* single-layer SnS contacted by Zn (0001): ML-r2SCAN+rVV10 with HSE06 band edges (remark: this method failed a lab check) electron injection barrier 0.89 eV
* monolayer MoSSe (Se side down) on Ru(0001): ML-r2SCAN+rVV10 with HSE06 band edges (remark: this method failed a lab check) electron injection barrier 0.93 eV
* single-layer GeS contacted by Au (111): ML-r2SCAN+rVV10 with HSE06 band edges (remark: this method failed a lab check) electron injection barrier 1.27 eV
* single-layer antimonene contacted by PtTe: ML-r2SCAN+rVV10 with HSE06 band edges (remark: this method failed a lab check) electron injection barrier 1.11 eV
* monolayer PtSe2 on Pd(100): ML-r2SCAN+rVV10 with HSE06 band edges (remark: this method failed a lab check) electron injection barrier 1.12 eV
* single-layer MoSe<sub>2</sub> contacted by Ti (10-11): ML-r2SCAN+rVV10 with HSE06 band edges (remark: this method failed a lab check) electron injection barrier 0.88 eV
* single-layer Bi<sub>2</sub>Te<sub>3</sub> contacted by Co (0001): ML-r2SCAN+rVV10 with HSE06 band edges (remark: this method failed a lab check) electron injection barrier -0.82 eV
* single-layer PbI<sub>2</sub> contacted by HfN (100): ML-r2SCAN+rVV10 with HSE06 band edges (remark: this method failed a lab check) electron injection barrier 0.51 eV
* single-layer GaTe contacted by TaN (100): ML-r2SCAN+rVV10 with HSE06 band edges (remark: this method failed a lab check) electron injection barrier 0.47 eV
* monolayer phosphorene on CoSi2(110): ML-r2SCAN+rVV10 with HSE06 band edges (remark: this method failed a lab check) electron injection barrier 0.58 eV
* monolayer ZrSe2 on Ir(110): ML-r2SCAN+rVV10 with HSE06 band edges (remark: this method failed a lab check) electron injection barrier 0.48 eV
* single-layer SnSe contacted by Sc (10-10): ML-r2SCAN+rVV10 with HSE06 band edges (remark: this method failed a lab check) electron injection barrier 0.60 eV
* single-layer WSi<sub>2</sub>N<sub>4</sub> contacted by Cu (100): ML-r2SCAN+rVV10 with HSE06 band edges (remark: this method failed a lab check) electron injection barrier 0.69 eV
* single-layer BiOCl contacted by Y (0001): ML-r2SCAN+rVV10 with HSE06 band edges (remark: this method failed a lab check) electron injection barrier 0.33 eV
* single-layer WSe<sub>2</sub> contacted by Cu (100): ML-r2SCAN+rVV10 with HSE06 band edges (remark: this method failed a lab check) electron injection barrier 0.71 eV
* monolayer HfS2 on Mg(0001): ML-r2SCAN+rVV10 with HSE06 band edges (remark: this method failed a lab check) electron injection barrier 0.26 eV
* single-layer MoSSe (Se side down) contacted by IrO<sub>2</sub> (110): ML-r2SCAN+rVV10 with HSE06 band edges (remark: this method failed a lab check) electron injection barrier 1.71 eV
* single-layer WSe<sub>2</sub> contacted by Fe (110): ML-r2SCAN+rVV10 with HSE06 band edges (remark: this method failed a lab check) electron injection barrier 0.79 eV
* monolayer BiOBr on Cu(100): ML-r2SCAN+rVV10 with HSE06 band edges (remark: this method failed a lab check) electron injection barrier -0.51 eV
* single-layer Sb<sub>2</sub>Te<sub>3</sub> contacted by W (110): ML-r2SCAN+rVV10 with HSE06 band edges (remark: this method failed a lab check) electron injection barrier -0.19 eV
* single-layer MoTe<sub>2</sub> contacted by WSi<sub>2</sub> (110): ML-r2SCAN+rVV10 with HSE06 band edges (remark: this method failed a lab check) electron injection barrier 0.55 eV
* single-layer α-In<sub>2</sub>Se<sub>3</sub> (tetrahedral In down) contacted by Ru (10-10): ML-r2SCAN+rVV10 with HSE06 band edges (remark: this method failed a lab check) electron injection barrier 0.24 eV
* single-layer GeSe contacted by TiS<sub>2</sub>: ML-r2SCAN+rVV10 with HSE06 band edges (remark: this method failed a lab check) electron injection barrier 1.83 eV
* single-layer MoSe<sub>2</sub> contacted by IrO<sub>2</sub> (110): ML-r2SCAN+rVV10 with HSE06 band edges (remark: this method failed a lab check) electron injection barrier 1.53 eV